Approximate values from a learned model for known or invented materials.

1. SiGe(001) with an YAs overlayer: ML-r²SCAN with HSE06 band edges (remark: this method failed a lab check) electron barrier height 0.46 eV
2. ZnO(000-1) with a MgEr overlayer: ML-r²SCAN with HSE06 band edges (remark: this method failed a lab check; 4f levels left out) electron barrier height -0.16 eV
3. Ge(001) with a CoPt overlayer: ML-r²SCAN with HSE06 band edges (remark: this method failed a lab check) electron barrier height 0.64 eV
4. GaSb(001) with a TaPd2 overlayer: ML-r²SCAN with HSE06 band edges (remark: this method failed a lab check) electron barrier height 0.41 eV